Compound	Theory	Density [g/cm³]
melt-quenched amorphous Si0.54La0.36Al0.1O0.94N0.55	an ML model of a learned potential	4.36
amorphous Sb26As22Te52	an ML model of a learned potential	5.82
melt-quenched amorphous Ga19Te81 (at.%)	an ML model of a learned potential	5.50
melt-quenched amorphous Ta2O5–GeO2 (63.9 mol% Ta2O5, 36.1 mol% GeO2)	an ML model of a learned potential	5.74
melt-quenched amorphous Ga18Ge12As47Se23 (at.%)	an ML model of a learned potential	4.73
melt-quenched amorphous As30Se26S44 (at.%)	an ML model of a learned potential	3.31
melt-quenched amorphous Si0.75Sc0.25O1.16N0.47	an ML model of a learned potential	2.82
amorphous Ge40As12S48	an ML model of a learned potential	3.51
melt-quenched amorphous (Ta2O5)0.505(Al2O3)0.33(SiO2)0.165	an ML model of a learned potential	5.34
amorphous Si58Sr35Sc7 oxide	an ML model of a learned potential	3.24
amorphous Ge15Al5Te40Se40	an ML model of a learned potential	4.74
amorphous Al45Si31Y24 oxide	an ML model of a learned potential	3.30